Learned estimates of DFT results for real and hypothetical materials (not first-principles results)

At the ML-r2SCAN+U and HSE06 level, iron nickel tin fluoride (FeNiSn₂F₈) in P4₂/mcm shows a static dielectric constant of 18.5.
At the ML-r²SCAN level, lutetium magnesium zirconium oxide (Lu₂MgZrO₆) in P2₁/c shows a mean electron effective mass of 2.40 electron masses.
According to ML-HSE06 with spin–orbit coupling, the junction between InPSb (Sb content 12.5%) and ZnSe, coherently strained to (110)-oriented In₀.₅₆₂₅Al₀.₄₃₇₅As (remark: this method failed a lab check) has a hole barrier from the first layer into the second of 0.70 eV.
At the ML-r²SCAN level, indium magnesium rhodium silicide (In₂MgRh₃Si₄) in P-4m2 shows a predicted band gap of 0.00 eV.
At the ML-r²SCAN level, Ge₃₁Si₆₀Te₉ glass (remark: a learned potential made the glass) shows a static dielectric constant of 17.2.
At the ML-r²SCAN level, a (10-11)-oriented Mo₂(SO₃)₃ surface in P6₃/m shows an ionization potential of 5.92 eV.
At the ML-r2SCAN+rVV10 and PBEsol+U level, Rb₂PtP₂Se₆ in P2₁/c shows an electronic permittivity of 6.25.
At the ML-r2SCAN+rVV10 level, Li₃Sn₂Ge₂As₃P₂ in Cm shows a hole mass of 0.39 m_e.
According to ML-r2SCAN+rVV10 on a learned potential's paths, Ti diffusion via vacancies in Ge₅As₂Ti₈ in P-3m1 (path: the easiest) has a migration barrier of 2.15 eV.
At the ML-r2SCAN+rVV10 with HSE06 band edges level, a Sb_Te center in tellurium in P3₁21 (growth conditions most conducive to defect formation) (remark: further charges may be stable) shows a formation energy with Fermi level in mid gap of 0.29 eV.
At the ML-r²SCAN level, the (01-14) surface plane of V₄Mo₂Cr₃ intermetallic in P-3m1 shows a surface energy of 2.74 J/m².
At the ML-HSE level, scandium magnesium nitride (Sc₄Mg₉N₃) in R-3m shows a predicted band gap of 0.00 eV.
At the ML-r2SCAN+rVV10 level, Nb₂O₅-GeO₂-SnO₂-ZnO glass (27.7 mol% SnO₂, 25.8 mol% Nb₂O₅ and 15.1 mol% ZnO, balance GeO₂) (remark: a learned potential made the glass) shows a formation energy of -2.22 eV/atom.
At the ML-r2SCAN+D3 level, Ge₂₄Se₃₂Te₄₄ glass (remark: a learned potential made the glass) shows a formation energy of -0.03 eV/atom.
At the ML-r2SCAN and r2SCAN+rVV10 level, Fr₂Ni₆O₄Br₂·2H₂O in P2₁/c shows a static dielectric constant of 7.8.
At the ML-r2SCAN+rVV10 with HSE06 band edges level, BeO(10−10) (wurtzite structure) covered by Cr(110) shows an electron barrier of 4.99 eV.
At the ML-r²SCAN level, a v_Pt⁰ center in Ba₂Pt₂Al intermetallic in C2/c (platinum chemical potential at its upper limit) shows a formation energy of 2.47 eV.
According to ML-r²SCAN, a Nb₃Lu gate electrode on HfO₂ (remark: a learned potential made the glass; this method failed a lab check) has an effective work function of 3.43 eV.
According to ML-r²SCAN, the (112) surface plane of zinc beryllium sulfide (Zn₄BeS₅) in I-4 (from the bulk band edges) has an ionization potential of 6.42 eV.
At the ML-r2SCAN and r2SCAN+rVV10 level, ordered Ba₂AgAs₀.₅P₀.₅ in P2/m shows a static dielectric constant of 18.8.
According to ML-r2SCAN with HSE06's shift, amorphous Ta57Mo25Ti18 oxide (remark: a learned potential made the glass; this method failed a lab check) has a predicted Tauc gap of 4.11 eV.
At the ML-r2SCAN+rVV10 level, ZnO-HfO₂ glass (38 mol% HfO₂, balance ZnO) (remark: a learned potential made the glass) shows a density of 7.41 g/cm³.
According to ML-r²SCAN, palladium silver phosphide (Pd₅AgP₂) in Immm has a formation energy of -0.35 eV per atom.
According to an ML model of a dielectric-dependent hybrid with spin–orbit coupling, the junction between β-Al₀.₇₅In₀.₅Ga₀.₇₅O₃ and β-(In₀.₁₂₅Ga₀.₈₇₅)₂O₃, coherently strained to (001)-oriented β-Al₀.₂₅Ga₁.₇₅O₃ (remark: this method failed a lab check) has an electron barrier from the first layer into the second of -0.18 eV.